Neural-network predictions (not first-principles results)

Task: estimate the ML-r2SCAN with HSE06 band edges result for tungsten on the niobium site (WNb) in lithium niobate in R3c, no. 161 (remark: further charges may be stable).
Answer: transition level above valence band (0/-1) 4.5 eV

Task: estimate the ML-hybrid DFT (HSE06) result for yttrium on the barium site (YBa) in BaCuScSeTe2 in Cmcm, no. 63 (remark: further charges may be stable).
Answer: transition level above valence band (0/-1) 1.2 eV

Task: estimate the ML-r2SCAN with HSE06 band edges result for boron on the carbon site (BC) in C15H15N3S in P-1, no. 2 (remark: further charges may be stable).
Answer: transition level above valence band (0/-1) 2.0 eV

Q: What does ML-r2SCAN with HSE06 band edges give for aluminum on the lanthanum site (AlLa) in lanthanum oxyfluoride in R-3m, no. 166 (remark: further charges may be stable)?
A: The transition level above valence band (0/-1) is 5.1 eV.

Task: estimate the ML-r2SCAN+rVV10 with HSE06 band edges result for manganese on the aluminum site (MnAl) in AgAlSeTe in I212121, no. 24 (remark: further charges may be stable).
Answer: transition level above valence band (0/-1) 0.6 eV

Task: estimate the ML-DD-RSH-CAM result for gallium on the titanium site (GaTi) in zinc metatitanate in R-3, no. 148 (remark: further charges may be stable).
Answer: transition level above valence band (0/-1) 1.5 eV

Task: estimate the ML-r2SCAN with HSE06 band edges result for oxygen on the arsenic site (OAs) in As4Mg in P41212, no. 92 (remark: further charges may be stable).
Answer: transition level above valence band (0/-1) 0.7 eV

Task: estimate the ML-DD-RSH-CAM result for Mg on In's site in In3PO4 in P63 (remark: further charges may be stable).
Answer: transition level above valence band (0/-1) 0.9 eV

Q: What does ML-DD-RSH-CAM give for Cu on Ca's site in Ca4ZrN4 in P-1 (remark: further charges may be stable)?
A: The transition level above valence band (0/-1) is 1.6 eV.

Task: estimate the ML-hybrid DFT (HSE06) result for manganese on the aluminum site (MnAl) in ABW-type AlO4RbSi (remark: further charges may be stable).
Answer: transition level above valence band (0/-1) 3.2 eV

Task: estimate the ML-r2SCAN with HSE06 band edges result for lithium on the strontium site (LiSr) in S4Sr2TeZn3 in I-4m2, no. 119 (remark: further charges may be stable).
Answer: transition level above valence band (0/-1) 0.2 eV

Task: estimate the ML-hybrid DFT (HSE06) result for platinum on the zirconium site (PtZr) in Ruddlesden–Popper Ba3O7Zr2 (remark: further charges may be stable).
Answer: transition level above valence band (0/-1) 2.6 eV

Task: estimate the ML-r2SCAN with HSE06 band edges result for a substitutional bismuth impurity (BiGe) in germanium in Fd-3m, no. 227 (remark: further charges may be stable).
Answer: transition level above valence band (0/-1) 0.9 eV

Q: What does ML-r2SCAN with HSE06 band edges give for a sodium monovacancy (VNa) in MgNa2Se4Sn in I-4, no. 82 (remark: further charges may be stable)?
A: The transition level above valence band (0/-1) is 0.8 eV.

Task: estimate the ML-r2SCAN with HSE06 band edges result for a sulfur monovacancy (VS) in Ga5S21Y9 in P63, no. 173 (remark: further charges may be stable).
Answer: transition level above valence band (0/-1) 2.6 eV

Q: What does ML-hybrid DFT (HSE06) give for chromium on the zinc site (CrZn) in trirutile zinc tantalate (remark: further charges may be stable)?
A: The transition level above valence band (0/-1) is 4.1 eV.

Task: estimate the ML-r2SCAN with HSE06 band edges result for an oxygen interstitial (O_i) in strontium aluminate in P21, no. 4 (remark: further charges may be stable).
Answer: transition level above valence band (0/-1) 2.8 eV

Q: What does ML-r2SCAN with HSE06 band edges give for a protactinium-on-potassium antisite (PaK) in potassium heptafluoroprotactinate(V) in C2/c, no. 15 (remark: further charges may be stable)?
A: The transition level above valence band (0/-1) is 6.1 eV.

Q: What does ML-r2SCAN+rVV10 with HSE06 band edges give for a cadmium monovacancy (VCd) in ordered Cd0.5Mg0.5S in Cm, no. 8 (remark: further charges may be stable)?
A: The transition level above valence band (0/-1) is 1.4 eV.

Task: estimate the ML-r2SCAN with HSE06 band edges result for a selenium monovacancy (VSe) in silver gallium selenide in I-42d, no. 122 (remark: further charges may be stable).
Answer: transition level above valence band (0/-1) 1.2 eV

Task: estimate the ML-hybrid DFT (HSE06) result for N on O's site in CsSm(CO3)2 in C2/c (remark: further charges may be stable; 4f levels left out).
Answer: transition level above valence band (0/-1) 2.7 eV

Task: estimate the ML-r2SCAN with HSE06 band edges result for nitrogen on the sulfur site (NS) in As3Ga5S3 in Pmm2, no. 25 (remark: further charges may be stable).
Answer: transition level above valence band (0/-1) 0.2 eV

Task: estimate the ML-hybrid DFT (HSE06) result for hydrogen in an interstitial position (H_i) in Cu2SiTe3 in Cc, no. 9 (remark: further charges may be stable).
Answer: transition level above valence band (0/-1) 0.1 eV

Q: What does ML-r2SCAN+rVV10 with HSE06 band edges give for nitrogen on the sulfur site (NS) in AgInSSe in Cc, no. 9 (remark: further charges may be stable)?
A: The transition level above valence band (0/-1) is 0.5 eV.